ML estimates for known or invented materials (not simulated directly)

Task: estimate the ML-r2SCAN result for Zr16Ti6Si17Ge5 (Ibam, No. 72) (remark: without LO-TO splitting).
Answer: highest zone-center phonon frequency 436 cm⁻¹

Task: estimate the ML-r2SCAN+rVV10 result for Mg(0001)/B-terminated W2B(001) (remark: this method failed a lab check).
Answer: work of separation 2.44 J/m²

Q: What does ML-r2SCAN give for Ca2Ge7O16 (P-4b2, No. 117)?
A: The mean electron effective mass is 0.39 electron masses.

Task: estimate the ML-r2SCAN result for crystalline Sc3ZrN4 deposited on amorphous ZrO2 (remark: a learned potential made the glass).
Answer: unrelaxed work of separation 2.34 J/m²

Task: estimate the ML-r2SCAN result for Mn3Ir4Ga (Pmmm, No. 47).
Answer: formation energy -0.45 eV per atom

Task: estimate the ML-HSE06 result for C4H14Sr2O10Te2V2 (P-1, No. 2).
Answer: electronic permittivity 3.19

Task: estimate the ML-r2SCAN result for SrMg15C8 (110) (F-43m, No. 216).
Answer: ionization potential 3.27 eV

Q: What does ML-r2SCAN on a learned potential's paths give for Mg_i diffusion in Mg5SrO6 (C2/m, No. 12) (ion charge: 2, path: the easiest)?
A: The migration barrier is 0.90 eV.

Q: What does ML-r2SCANh give for La2Mg3Ge4N6 (C2/c, No. 15)?
A: The static dielectric constant is 20.2.

Task: estimate the ML-r2SCAN+rVV10 result for amorphous Zr43Nb22Hf22Fe13 oxide (remark: a learned potential made the glass).
Answer: Young's modulus 120 GPa

Q: What does ML-r2SCAN+rVV10 with HSE06 band edges give for the Cu(111)/monolayer WSSe (Se side down) contact (remark: this method failed a lab check)?
A: The electron barrier is 0.80 eV.

Q: What does ML-r2SCAN give for TcRh on amorphous SiO2 (remark: a learned potential made the glass)?
A: The unrelaxed work of separation is 0.83 J/m².

Task: estimate the ML-r2SCAN+rVV10 with HSE06 band edges result for Pd(001)/ZnF2(110).
Answer: electron barrier 1.85 eV

Task: estimate the ML-r2SCAN+U result for Mn5ZnP3O13 (P-42_1m, No. 113).
Answer: mean electron effective mass 0.49 electron masses

Task: estimate the ML-r2SCAN+rVV10 result for NaAgI2 (P4/mmm, No. 123).
Answer: mean electron effective mass 0.232 electron masses

Q: What does ML-r2SCAN+rVV10 give for the cubic ZrN(100)/rhombohedral KLaS2(10-14) interface (remark: this method failed a lab check)?
A: The work of separation is 0.79 J/m².

Q: What does ML-r2SCAN with hybrid band edges give for a GaSb channel with an amorphous Hf0.6Ta0.4O1.34N0.57 dielectric (remark: a learned potential made the glass; this method failed a lab check)?
A: The electron barrier is 1.20 eV.

Q: What does ML-r2SCAN give for Nb2V4Ge3C3 (C2/c, No. 15)?
A: The resistivity at 300 K is 44.0 μΩ cm.

Task: estimate the ML-r2SCAN+rVV10 with HSE06 band edges result for orthorhombic SrBi2Ta2O9(100) contacted by rhombohedral Bi(0001) (remark: this method failed a lab check).
Answer: electron barrier 0.40 eV

Q: What does ML-r2SCAN+rVV10 give for the tetragonal CuAu(101)/chalcopyrite CuAlTe2(110) interface (remark: this method failed a lab check)?
A: The work of separation is 1.16 J/m².

Q: What does ML-r2SCAN with HSE06 band edges give for zirconium incorporated on the yttrium sublattice (Zr_Y) in YNbO4 (I4_1/a, No. 88) (remark: further charges may be stable)?
A: The transition level above valence band (+1/0) is 4.43 eV.

Q: What does ML-r2SCAN+rVV10 give for Te7Pd4Au2Se (-111) (P1, No. 1)?
A: The work function is 5.02 eV.

Q: What does ML-r2SCAN give for the (01-12) surface of Ca3MgPtO6 (R-3c) (from the bulk band edges)?
A: The ionization potential is 3.94 eV.

Task: estimate the ML-r2SCAN result for Au2Bi/4H-SiC(000-1).
Answer: interface energy 1.22 J/m²